## Ra6Ni4Ag2RhF25 (space group P21)
ML-HSE results
electronic permittivity: 2.6

## Pb7Mn4O15 (space group Pc)
ML-HSE results
electronic permittivity: 6.1